# Predictions of a model fitted to DFT for real and hypothetical materials (not first-principles results)

A (4 0 -3)-oriented surface of cadmium indium sulfide Cd2In2S5 [C2] was studied in ML-RPBE, where its ΔE_H (RPBE) equals 0.52 eV.

Within ML-r2SCAN, the neutral Va_V defect in vanadium germanide V3Ge [Pm-3n] (V-rich regime) is found to have a defect formation energy of 2.13 eV.

Within ML-r²SCAN with HSE06 band edges, the v_Ca defect in CaSeO3 [Pnma] (at the chemical potential limit most favorable to the defect) (remark: further charges may be stable) is found to have a formation energy with the Fermi level at midgap of 0.47 eV.

O vacancy migration in scandium tantalum oxide ScTaO4 [C2/m] (ion charge: -2, path: the easiest) was studied in ML-r²SCAN on a learned potential's paths, where its activation energy for migration equals 0.75 eV.

Within ML-r2SCAN, a (2 0 -1)-oriented surface of LaYNBr3 [C2/m] is found to have a surface energy of 0.06 J/m^2.

Within ML-r²SCAN+rVV10, bilayer CuBr(OH) (remark: this method failed a lab check) is found to have an interfacial work of separation of 0.389 J/m^2.

Within an ML model of a dielectric-dependent hybrid+SOC, the BaSn0.25Ti0.75O3/LaAl0.5Sc0.5O3 interface, coherently strained to (001)-oriented NaTa0.25Nb0.75O3 (remark: this method failed a lab check) is found to have a CBM of LaAl0.5Sc0.5O3 relative to BaSn0.25Ti0.75O3 of 2.88 eV.

Within ML-r²SCAN+U, Gd24S7SnO48 [Cmm2] is found to have a predicted electronic band gap of 2.65 eV.

Within ML-r2SCAN, a CaSn3/3C-SiC (110) stack is found to have an areal energy density of the interface of 1.95 J/m^2.

intermetallic NaInSn [C2] was studied in ML-r2SCAN, where its predicted electronic band gap equals 0.00 eV.

Within ML-r²SCAN+rVV10 with HSE06 band edges, InNbO4 (110) (P2/c) grown on CuInTe2 (001) (I-42d), lattice match 3 is found to have a VBM of InNbO4 relative to CuInTe2 of -3.19 eV.

Within ML-r²SCAN+rVV10 with HSE06 band edges, Cu (110) (Fm-3m) on top of CdCl2 (0001) (R-3m) (remark: this method failed a lab check) is found to have an n-type Schottky barrier height of 0.23 eV.

melt-quenched amorphous Se0.46Ge0.42Si0.12 was studied in ML-HSE06 (remark: a learned potential made the glass), where its predicted Eg (without band tails) equals 1.81 eV.

Within ML-HSE06+SOC, the Zn0.1875Mg0.8125Se/In0.25Ga0.75As interface, coherently strained to (001)-oriented InP (remark: this method failed a lab check) is found to have a VBM of Zn0.1875Mg0.8125Se relative to In0.25Ga0.75As of -1.69 eV.

KY(SeO3)Br2 [P21/c] (temperature: 300) was studied in ML-r2SCAN, where its κL (avg., isotopically pure, 300 K, r2SCAN-BTE) equals 0.57 W/(m·K).

Im-3m K(100) on I-42m NiSi3P4(100) was studied in ML-r²SCAN+rVV10 with HSE06 band edges (remark: this method failed a lab check), where its n-type Schottky barrier height equals 0.61 eV.

Within ML-r2SCAN, a TaRu/O-terminated diamond (110) stack is found to have an areal energy density of the interface of -2.67 J/m^2.

Within ML-r²SCAN+rVV10, RbHgBrCl2 [P2_1/m] is found to have a mh* of 2.73 m₀.

Ga2Ni21Te10Se7 [I-4m2] was studied in ML-HSE06, where its predicted electronic band gap equals 0.00 eV.

Within ML-r2SCAN, zinc in tungsten at 700 K is found to have a GB segregation free energy of -0.90 eV.

A (0 0 1)-oriented surface of intermetallic Re4Zn3 [I4/mmm] was studied in ML-r2SCAN, where its electron work function equals 3.75 eV.

YHfSbO6 [R3] was studied in ML-r2SCAN (remark: without LO-TO splitting), where its highest phonon wavenumber at q = 0 (without LO–TO splitting) equals 733 cm-1.

Within ML-r2SCAN, Al2Ti3Si2O13 [P312] is found to have an εs of 17.5.

Within an ML model of the study of a defect (r²SCAN+rVV10, against HSE06's band edges, with one trapped carrier's self-interaction removed), Ge on Cl's site in K2PbSnBr2Cl4 [P21/c] (remark: further charges may be stable) is found to have a ΔEf of the defect at midgap under optimal growth conditions for its formation of 1.52 eV.